Learned estimates of DFT results for possibly hypothetical materials:

According to ML-r²SCAN shifted to the HSE06 gap, Sr₅B₄WO₁₄ (P6₃cm) has a n(E ⊥ c) at 589 nm of 1.80.
According to ML-r²SCAN shifted to the HSE06 gap, NaEuCu₂F₈ (I422) has a n(E ⊥ c) at 589 nm of 1.54.
According to ML-r²SCAN+rVV10 shifted to the HSE06 gap, AcTeI (R-3m) has a n(E ⊥ c) at 589 nm of 2.48.
According to ML-r²SCAN shifted to the HSE06 gap, AuMnBrO6 (P312) has a n(E ⊥ c) at 589 nm of 3.40.